Estimates, from a fitted model

# ML-estimated energy gap [electron volts]; ML-estimated melting point [K]; ML-estimated volume per atom [Å³]
NaGdTe4 = 0.8 1180 31
Sn2SbS1.88Se0.12I3 = 1.6 673 33
K0.2Cs1.8MoS4 = 2.3 968 33
GaPSe2F4 = 3.9 584 19.0
NaBeSb0.99As0.01 = 1.2 1147 23
Mg2Cu2Os2S11 = 0.8 1166 17.8
Cs4MnSe2O7 = 3.8 992 22
PrSeBO2 = 3.2 1360 19.1